Estimates, from a fitted model

# ML-estimated second-order elastic constant C33 [GPa]; ML-estimated bulk modulus B [gigapascals]; ML-estimated room-temperature thermal conductivity [W/(m K)]
ZrSi2Ru2: 335, 190, 25.1
CaCoAu: 135, 89, 15.5
Mn2Fe7: 230, 138, 23.9
ISi2: 50, 25.7, 6.0
Sc2B(PO4)3: 172, 77, 5.1
BiGe: 85, 49.7, 13.2
Sr(HO)2: 35.5, 31.8, 8.1
La2Mg3F12: 148, 79, 3.11
ErCu2Si2C: 230, 128, 17.7
Ca2TiGeC: 146, 76, 3.09
Ge3W5: 393, 261, 8.8
P31m Re2SnO8: 46.5, 29.0, 4.68
P-3m1 K3Na0.95Cu2Ag0.05O8: 64, 34.5, 2.09
VGaO4: 173, 111, 3.86
R3c CsTaO3: 152, 82, 3.25
Rb4CaPbCl8: 32.2, 18.2, 0.484